Surrogate-model predictions

At the estimated r2SCAN+rVV10 level, a NbIr$_{3}$(100)/NiSi(001) stack shows a separation work of 4.63 J m-2.

At the estimated r2SCAN+rVV10 level, a Cr$_{3}$C$_{2}$(001)/TiGe$_{2}$(111) stack shows a separation work of 3.31 J m-2.